Estimates, from a fitted model

For each compound: ML-estimated bandgap [eV]; ML-estimated bulk modulus [GPa]; ML-estimated formation enthalpy [eV atom⁻¹]; ML-estimated θ_D [K]; ML-estimated volume per atom V₀ [Å³ per atom]
CuAsPbS1.23Se1.77: 1.2 33.6 -0.30 188 23.6
KCr5Se8 (potassium chromium selenide): 0.73 56 -0.8 254 21.0
As0.04P0.96RuS: 1.2 167 -0.67 578 14.96
Zn0.9768Cd0.0302Te0.945Sb0.049 (F-43m): 2.1 49.0 -0.57 223 28.4
Gd3Y2Ga3O12 (gadolinium yttrium gallium oxide): 4.9 145 -3.3 444 13.56
YbH3 (P63cm): 1.7 53 -0.52 345 9.63
OsSb0.94La0.06S (P21/c): 0.9 144 -0.39 361 18.52
Bi0.32Sb1.68Te3: 0.19 38.7 -0.13 166 32.2